Estimated by a model fitted to DFT

- beta-Ga2O3 [C2/m], Fe on Ga's site next to Ta on Ga's site: ML-estimated HSE06 binding energy (positive if they attract) (Fermi level at mid-gap) 0.09 eV
- monoclinic ZrO2 [P21/c], interstitial N next to interstitial Zr: ML-estimated HSE06 binding energy (positive if they attract) (N_i(-1) + Zr_i(+4) → N_i–Zr_i(+3)) 2.02 eV
- α-Al2O3 [R-3c], As on O's site next to Zr on Al's site: ML-predicted HSE06 binding energy (positive if they attract) (between neutral defects) 3.63 eV
- alpha-quartz silica [P3221, No. 154], C substitutional on O adjacent to an Ag substitutional on Si: ML-predicted HSE06 binding energy (positive if they attract) (Ag_Si(-3) + C_O(0) → Ag_Si–C_O(-3)) 0.55 eV
- diamond cubic Si [Fd-3m], Ag on Si's site next to interstitial Na: ML-estimated HSE06 binding energy (positive if they attract) (Ag_Si(-1) + Na_i(+1) → Ag_Si–Na_i(0)) 0.79 eV
- 4H-silicon carbide [P63mc, No. 186], F interstitial adjacent to an In substitutional on Si: estimated HSE06 binding energy (positive if they attract) (Fermi level at the conduction band's bottom) -0.19 eV
- HfO2 [Pca21], La on Hf's site next to S on O's site: ML-estimated HSE06 binding energy (positive if they attract) (Fermi level at mid-gap) 0.25 eV
- α-SnO [P4/nmm], interstitial Cr next to interstitial Mn: estimated HSE06 binding energy (positive if they attract) (Fermi level at the conduction band's bottom) 0.84 eV
- rhombohedral LaAlO3 [R-3c], Sr on Al's site next to interstitial Li: ML-HSE06 binding energy (positive if they attract) (Fermi level at the valence band's top) -0.16 eV
- wurtzite GaN [P63mc], Ge on Ga's site next to Re on Ga's site: ML-predicted HSE06 binding energy (positive if they attract) (Ge_Ga(+1) + Re_Ga(+3) → Ge_Ga–Re_Ga(+4)) -1.48 eV
- germanium, interstitial Ge adjacent to substitutional Cl: ML-HSE06 binding energy (positive if they attract) (Cl_Ge(0) + Ge_i(0) → Cl_Ge–Ge_i(0)) 2.53 eV
- magnesium oxide, Sb substitutional on Mg adjacent to a S substitutional on O: surrogate HSE06 binding energy (positive if they attract) (Fermi level at the valence band's top) -0.83 eV
- monoclinic HZO [Pc, No. 7], F interstitial adjacent to a Sr substitutional on Hf, atomically ordered alloy: ML-HSE06 binding energy (positive if they attract) (Sr_Hf(0) + F_i(0) → Sr_Hf–F_i(0)) 1.48 eV
- aluminum nitride, S substitutional on N adjacent to a Fe substitutional on Al: surrogate HSE06 binding energy (positive if they attract) (Fe_Al(0) + S_N(+1) → Fe_Al–S_N(+1)) 0.25 eV
- hexagonal lanthanum oxide [P-3m1, No. 164], C substitutional on O adjacent to a B substitutional on La: ML-HSE06 binding energy (positive if they attract) (B_La(0) + C_O(+6) → B_La–C_O(+6)) 2.23 eV